A fitted model's guesses for known or invented materials.

Formula; Space group; Case; Functional; Surface energy [J/m²]
tetragonal Ba₃CuO₄; P4/mmm; (113)-oriented surface; ML-r²SCAN; 0.7
triclinic S₁₇H₁₂; P1; (011̄)-oriented surface; ML-r2SCAN+rVV10; 0.1
La24PPb7C8; P-42m; (101) surface; ML-r²SCAN; 0.8
SrFeO4; Pnma; (111) surface; ML-r²SCAN; 0.5